Ga2Sb2C4N2H16Se7 (C2/c, no. 15) was studied in ML-HSE06, where its predicted least direct gap equals 3.03 eV. A N atom occupying an O lattice site in GaLaO6Po (P-31c, no. 163) was studied in ML-r²SCAN with HSE06 band edges (remark: further charges may be stable), where its transition level below conduction band (0/-1) equals 1.11 eV.